# A fitted model's guesses (not simulated directly)

1. rhombohedral FeBO3(0001)/tetragonal SnO2(100) stack, coincidence cell 2: ML-r2SCAN+rVV10 shortest interfacial contact distance 2.0 angstrom
2. F-43m CdTe(100) on P-4m2 AlGaAs2(112) [zincblende (110)]: ML-r2SCAN+rVV10 shortest interfacial contact distance 2.6 angstrom
3. cubic NbC(100)/cubic Cu3TaS4(110) stack, coincidence cell 2: ML-r2SCAN+rVV10 shortest interfacial contact distance 2.0 angstrom
4. tetragonal V8N(100)/tetragonal Si3Ge(210) [diamond structure (310)] stack: ML-r2SCAN+rVV10 shortest interfacial contact distance 2.3 angstrom